Estimates only: a machine-learned model predicted what each named method would give, and no value below is a calculation or measurement. Some random noise has been added.

For the work of separation after relaxation for the interface between Ni (001) and lithium niobate-type LiTaO₃ (112̄0) containing a sheet density of 7.4e14 S atoms per cm² (remark: this method failed a lab check: a work of adhesion's change between two substrates), the surrogate r2SCAN+rVV10 value is about 0.44 J/m2.
System: Cu (111) on ilmenite-type ZnTiO₃ (0001) with a sheet density of 4.5e14 Zr atoms per cm² where the two meet (remark: this method failed a lab check: a work of adhesion's change between two substrates); functional: surrogate r2SCAN+rVV10; impurity-modified work of separation: 3.2 J/m2.
For Ru (0001) in contact with BaO-terminated cubic perovskite-type BaZrO₃ (001) across an interface containing B at an areal density of 12.3 nm^-2 (remark: this method failed a lab check: a work of adhesion's change between two substrates), the relaxed interfacial work of separation expected from surrogate r2SCAN+rVV10 is 2.0 J/m2.
At the surrogate r2SCAN+rVV10 level, the relaxed separation work for Ni (111)/rutile-type SnO₂ (100) with 9.1e14 C atoms per square centimetre between film and substrate (remark: this method failed a lab check: a work of adhesion's change between two substrates) is about 1.43 J/m2.
Modelling Ta (110) bonded to rock salt-type TiN (110) with 6.8e14 N atoms per square centimetre in between (remark: this method has passed no lab check, and failed one on pairs that react) with surrogate r2SCAN+rVV10, one finds that the relaxed work of separation (impurity left on the energetically preferred surface) is 2.71 J/m2.
Note that the surrogate r2SCAN+rVV10 relaxed separation work for Au (001) on SiO₂ (101) (α-cristobalite type) with 10.6 atoms/nm² of Mg where the two meet (remark: this method failed a lab check: a work of adhesion's change between two substrates) is about 0.5 J/m2.
For Ga (010) deposited over 9.0e14 O atoms per square centimetre on ZrO₂ (110) (polar orthorhombic hafnia type) (remark: not checked against measurements), we find the surrogate DFT (r2SCAN) relaxed work of separation (cost per unit area of detaching the film, with the impurity on the more favourable face) to be about 2.0 J/m2.
With exchange and correlation described by surrogate DFT (r2SCAN), the work of separation for Fe (110)/Pt-terminated delafossite-type PtCoO₂ (0001) with 8.8 atoms/nm² of H between film and substrate (remark: not checked against measurements) is 3.6 J/m2.
Within the surrogate r2SCAN+rVV10 approximation, the interfacial work of separation (both surfaces relaxed, impurity retained by the one that binds it more strongly) for the interface between Au (111) and rock salt-type TiN (110) containing Cr at a dose of 5.9e14 cm^-2 (remark: this method has passed no lab check, and failed one on pairs that react) takes the value about 3.6 J/m2.
